Surrogate-model predictions

Task: estimate the surrogate r2SCAN+rVV10 result for a Cu(111)/Mo2C(010) stack.
Answer: work of separation 3.78 J/m²